Estimated by a model fitted to DFT

diamond cubic Si (Fd-3m), Ag_Si-Pt_Si pair | ML-estimated HSE06 | reaction energy gain for Ag_Si(-1) + Pt_Si(0) → Ag_Si–Pt_Si(-1): 1.72 eV
monoclinic HfO2, Li_Hf-H_i pair | estimated HSE06 | binding energy (positive if they attract) (Li_Hf(0) + H_i(+1) → Li_Hf–H_i(+1)): 0.75 eV